1. Rh4Ag4Ni4ZnHf3 in Cm: ML-r2SCAN meta-GGA bulk modulus −V(∂P/∂V) 172 GPa
2. LaGeAsO6 in P-6c2: ML-r2SCAN meta-GGA bulk modulus −V(∂P/∂V) 162 GPa
3. LiSSe4 in C2/c: ML-r2SCAN+rVV10 bulk modulus −V(∂P/∂V) 15 GPa
4. Sc(HCO2)3 in R-3c: ML-r2SCAN+rVV10 bulk modulus −V(∂P/∂V) 18 GPa
5. PtTiP in P-62m: ML-r2SCAN meta-GGA bulk modulus −V(∂P/∂V) 196 GPa
6. Sr2Cs4TeCl6 in P-1: ML-r2SCAN+rVV10 bulk modulus −V(∂P/∂V) 17 GPa
7. Au15Ag6Co3Ca2 in C2/m: ML-r2SCAN meta-GGA bulk modulus −V(∂P/∂V) 112 GPa
8. Ac6GaAu in Pm-3: ML-r2SCAN meta-GGA bulk modulus −V(∂P/∂V) 33 GPa
9. NbKTeO6 in P-31c: ML-r2SCAN meta-GGA bulk modulus −V(∂P/∂V) 45 GPa
10. AlO2H in R3m: ML-r2SCAN meta-GGA bulk modulus −V(∂P/∂V) 129 GPa
11. V3P2Te5 in I-43m: ML-r2SCAN meta-GGA bulk modulus −V(∂P/∂V) 70 GPa
12. DyLaO2Cl2 in P2_1/m: ML-r2SCAN+rVV10 bulk modulus −V(∂P/∂V) 59 GPa
13. AlSc2Si6 in Pbam: ML-r2SCAN meta-GGA bulk modulus −V(∂P/∂V) 99 GPa
14. MnRh4Sc5 in P4/mmm: ML-r2SCAN meta-GGA bulk modulus −V(∂P/∂V) 122 GPa
15. HfAl7 in Fm-3m: ML-r2SCAN meta-GGA bulk modulus −V(∂P/∂V) 98 GPa
16. Pd3Sr4F14 in P-62m: ML-r2SCAN meta-GGA bulk modulus −V(∂P/∂V) 70 GPa
17. OY5 in R32: ML-r2SCAN meta-GGA bulk modulus −V(∂P/∂V) 54 GPa
18. Ca2Ba3Sc3O12Br in P6_3/m: ML-r2SCAN meta-GGA bulk modulus −V(∂P/∂V) 97 GPa
19. Al2CuSc in Fm-3m: ML-r2SCAN meta-GGA bulk modulus −V(∂P/∂V) 102 GPa
20. BaNi2Sc2O6 in I4/mmm: ML-r2SCAN meta-GGA bulk modulus −V(∂P/∂V) 143 GPa
21. BiIn4TaO10 in P2/m: ML-r2SCAN meta-GGA bulk modulus −V(∂P/∂V) 158 GPa
22. ReCuAg2O4 in P2/m: ML-r2SCAN meta-GGA bulk modulus −V(∂P/∂V) 123 GPa
23. C3H4Cl2CuN2S in P21/c: ML-r2SCAN+rVV10 bulk modulus −V(∂P/∂V) 19 GPa
24. InScTe3 in Pnma: ML-r2SCAN meta-GGA bulk modulus −V(∂P/∂V) 24 GPa
25. Cr2Mn2Zr3 in C2/m: ML-r2SCAN meta-GGA bulk modulus −V(∂P/∂V) 81 GPa
26. Ir6VYCe2 in P-3m1: ML-r2SCAN meta-GGA bulk modulus −V(∂P/∂V) 192 GPa
27. InGaBe2O4 in P4/mmm: ML-r2SCAN meta-GGA bulk modulus −V(∂P/∂V) 137 GPa
28. AuCrBa6 in R-3: ML-r2SCAN meta-GGA bulk modulus −V(∂P/∂V) 12 GPa
29. Sn4Pt4La3 in P2/m: ML-r2SCAN meta-GGA bulk modulus −V(∂P/∂V) 97 GPa
30. Ti4GeGaN2 in P-6m2: ML-r2SCAN meta-GGA bulk modulus −V(∂P/∂V) 175 GPa
31. CaCu4Sb2 in R-3m: ML-r2SCAN meta-GGA bulk modulus −V(∂P/∂V) 69 GPa
32. NaMg2BiO6 in R3: ML-r2SCAN meta-GGA bulk modulus −V(∂P/∂V) 99 GPa